Estimated by a model fitted to DFT

{"formula": "monoclinic ZrO2", "case": "La substituting for Zr and a single Zr vacancy on neighbouring sites", "xc": "surrogate HSE06", "remark": "shallow levels aren't counted", "distance of the -1/-3 level below the conduction band [eV]": 3.08}
{"formula": "monoclinic HfO2", "case": "first-neighbour pair formed by one Mn atom in an interstitial position and Sr occupying one Hf site", "xc": "ML-HSE06", "remark": "shallow levels aren't counted", "transition level below conduction band (-2/-3) [eV]": 0.77}
{"formula": "diamond (C)", "case": "1NN complex of an interstitial O atom with the Pd_C substitutional defect", "xc": "ML-estimated HSE06", "remark": "shallow levels aren't counted", "charge transition level (+1/0) below the conduction band minimum [eV]": 4.2}
{"formula": "alpha-quartz SiO2", "case": "C atom occupying an O site next to substitutional P on the O sublattice", "xc": "estimated HSE06", "remark": "shallow levels aren't counted", "-1/-3 transition level relative to the CBM (downward) [eV]": 0.98}
{"formula": "2H-AlN", "case": "substitutional Te on the N sublattice next to interstitial N", "xc": "ML-HSE06", "remark": "shallow levels aren't counted", "+4/+3 thermodynamic level below the CBM [eV]": 5.37}
{"formula": "hexagonal La2O3", "case": "chlorine on the oxygen site paired with a Li_i interstitial", "xc": "ML-predicted HSE06", "remark": "shallow levels aren't counted", "ε(+1/0) measured down from the conduction band edge [eV]": 0.44}
{"formula": "α-Al2O3", "case": "Ti-on-Al substitution immediately neighbouring Ag occupying one Al site", "xc": "surrogate HSE06", "remark": "shallow levels aren't counted", "E_C − ε(+2/+1) [eV]": 8.07}
{"formula": "anatase TiO2", "case": "Y occupying one Ti site with Li occupying one Ti site as its nearest neighbour", "xc": "ML-HSE06", "remark": "shallow levels aren't counted", "transition level below conduction band (0/-1) [eV]": 2.37}
{"formula": "HfZrO4", "sg": "Pc", "case": "1NN complex of a single P atom replacing Hf with the N interstitial, an ordered alloy", "xc": "estimated HSE06", "remark": "shallow levels aren't counted", "depth of the +4/+3 level below the CBM [eV]": 3.99}
{"formula": "cubic CaF2", "case": "Y on the Ca sublattice directly beside Ni at an interstitial site", "xc": "ML-HSE06", "remark": "shallow levels aren't counted", "transition level below conduction band (-1/-2) [eV]": 0.15}